Ni2Ga3 on Ga2AsSb(001) by ML-r2SCAN with HSE06 band edges (remark: this method failed a lab check) => n-type barrier height 0.15 eV
monoclinic La2Sn2O7 [P2_1/c], neutral tin-site vacancy, under tin-rich conditions by ML-r²SCAN => formation energy E_f 7.82 eV